Approximate values from a learned model

rhombohedral Ba6PtCuAu2 in R3, no. 146
functional: ML-r2SCAN meta-GGA
figure of merit ρλ along the optimal transport axis: 43 ×10⁻¹⁶ Ω m²